Learned estimates of DFT results for known or invented materials:

## amorphous Ti0.6Hf0.4O2
ML-DFT-r2SCAN results
remark: a learned potential made the glass
static dielectric constant: 25.1

## amorphous As13Sb23Se19Te45
ML-DFT-r2SCAN results
remark: a learned potential made the glass
static dielectric constant: 34.3

## amorphous Ta0.66Pb0.34O1.99
ML-DFT-r2SCAN results
remark: a learned potential made the glass
static dielectric constant: 20.8

## amorphous Zr62Te22Y16 oxide
ML-DFT-r2SCAN results
remark: a learned potential made the glass
static dielectric constant: 20.6

## amorphous Al0.52Hf0.48OxNy (N/(N+O) = 0.2)
ML-DFT-r2SCAN results
remark: a learned potential made the glass
static dielectric constant: 15.0

## amorphous Ti0.43Sr0.29Nb0.24Zr0.04O1.83
ML-DFT-r2SCAN results
remark: a learned potential made the glass
static dielectric constant: 20.8

## amorphous Te82Nb18 oxynitride with 7% N
ML-DFT-r2SCAN results
remark: a learned potential made the glass
static dielectric constant: 25.1

## amorphous Te48Zr41B5H6 at 2.353 g/cm³
ML-DFT-r2SCAN results
remark: a learned potential made the glass
static dielectric constant: 19.7

## amorphous Y0.87Hf0.13O1.565
ML-DFT-r2SCAN results
remark: a learned potential made the glass
static dielectric constant: 18.8

## amorphous Si0.61B0.24W0.15O2.03
ML-DFT-r2SCAN results
remark: a learned potential made the glass
static dielectric constant: 4.45

## amorphous Hf57Al25Bi9Ti9 oxide
ML-DFT-r2SCAN results
remark: a learned potential made the glass
static dielectric constant: 18.0

## amorphous La47Al37Si16 oxide
ML-DFT-r2SCAN results
remark: a learned potential made the glass
static dielectric constant: 15.4